Surrogate-model predictions

P63/mmc PtSb(10-10) on P63/mmc Ta4AlC3(0001) by ML-estimated r²SCAN+rVV10 → ideal work of separation 3 J m-2
rhombohedral RbYS$_{2}$(10-14)/orthorhombic calcium chloride (110) stack by ML-estimated r²SCAN+rVV10 → ideal work of separation 0.59 J m-2
hexagonal silicon nitride (10-10)/tetragonal Na$_{2}$HgO$_{2}$(001) stack by ML-estimated r²SCAN+rVV10 → ideal work of separation 1.5 J m-2
tetragonal strontium disulfide (001)/orthorhombic YCuS$_{2}$(100) stack by ML-estimated r²SCAN+rVV10 → ideal work of separation 1.08 J m-2
cerium(111)/gallium oxide (010) (β-gallia structure) by ML-estimated r²SCAN+rVV10 (remark: this method failed a lab check: a work of adhesion's change between two substrates) → ideal work of separation 3.19 J m-2
orthorhombic LaAsTe(001)/cubic lithium sulfide (110) stack by ML-estimated r²SCAN+rVV10 → ideal work of separation 0.58 J m-2
P-3m1 SrZn2P2(0001) on F-43m BeSe(110) by ML-estimated r²SCAN+rVV10 → ideal work of separation 0.47 J m-2
cubic copper(I) chloride (110)/rhombohedral gallium fluoride (01-12) stack by ML-estimated r²SCAN+rVV10 → ideal work of separation 0.49 J m-2
cubic PtAl(110)/trigonal zirconium diselenide (0001) stack by ML-estimated r²SCAN+rVV10 (remark: this method failed a lab check: work of separation) → ideal work of separation 0.87 J m-2
hexagonal gallium nitride (11-20)/rhombohedral La$_{4}$Ti$_{3}$O$_{12}$(10-14) stack by ML-estimated r²SCAN+rVV10 → ideal work of separation 1.7 J m-2
Be(0001) on PtSi(111) (MnP structure) by ML-estimated r²SCAN+rVV10 (remark: this method has passed no lab check, and failed one on pairs that react) → ideal work of separation 2.4 J m-2
Fm-3m Co2MnAl(100) on Pmc21 AlInN2(100) [wurtzite (11-20)] by ML-estimated r²SCAN+rVV10 (remark: this method failed a lab check: work of separation) → ideal work of separation 2.97 J m-2